Machine-learning estimates, not calculations

{"formula": "NiGe (011) (Pnma) on Ir (111) (Fm-3m)", "xc": "ML-r²SCAN+rVV10", "ideal work of separation (W_sep) [J/m2]": 3.29}
{"formula": "Al-terminated aluminium diboride-structured AlB2 (0001) with a Ga (010) overlayer", "xc": "ML-r²SCAN+rVV10", "remark": "this method has passed no lab check, and failed one on pairs that react", "separation work [J/m2]": 1.75}
{"formula": "MnPt (110) (P4/mmm) on SrSn (111) (Cmcm)", "xc": "ML-r²SCAN+rVV10", "ideal work of separation (W_sep) [J/m2]": 2.03}
{"formula": "Cu3TaTe4 (100) (P-43m) on BaZnO2 (10-12) (P3121)", "xc": "ML-r²SCAN+rVV10", "ideal work of separation (W_sep) [J/m2]": 0.9}
{"formula": "IrGe4 (0001) (P3121) on CoPt (101) (P4/mmm)", "xc": "ML-r²SCAN+rVV10", "ideal work of separation (W_sep) [J/m2]": 2.93}
{"formula": "I4/mcm CuAl2(110) on P6/mmm ScB2(0001)", "xc": "ML-r²SCAN+rVV10", "ideal work of separation (W_sep) [J/m2]": 3.98}
{"formula": "Nb5Se4 (100) (I4/m) on HfTe3 (001) (P21/m)", "xc": "ML-r²SCAN+rVV10", "ideal work of separation (W_sep) [J/m2]": 0.23}
{"formula": "Nb3Te4 (10-10) (P63/m) on C (0001) (P63/mmc)", "xc": "ML-r²SCAN+rVV10", "ideal work of separation (W_sep) [J/m2]": 0.57}